ML estimates for known or invented materials (not calculations)

* a-Zr76Ni19Cu5: ML-DFT-r2SCAN (remark: a learned potential made the glass) mass density 6.9 g/cm3
* tetragonal LiIn3P2Se2 in P-4m2: ML-r2SCAN+rVV10 bulk modulus B 49 GPa
* monoclinic bismuth mercury selenide (Bi4HgSe7) in C2/m: ML-r2SCAN+rVV10 estimated electronic band gap 0.7 eV
* monoclinic Al8BC5 in Cm: ML-DFT-r2SCAN G 100 GPa
* monolayer MoSSe (S side down) on TiTe2: ML-r2SCAN+rVV10 rigid work of separation 0.3 J/m^2
* W(110) on top of 4H-type SiC(10−10): ML-r2SCAN+rVV10 with HSE06 band edges electron injection barrier 1.5 eV
* Ca12Bi7Ge12AsO48 in R-3: ML-r2SCAN0 static k value 18
* non-crystalline In4Sb30Se66: ML-r2SCAN+rVV10 (remark: a learned potential made the glass) tensile modulus 21 GPa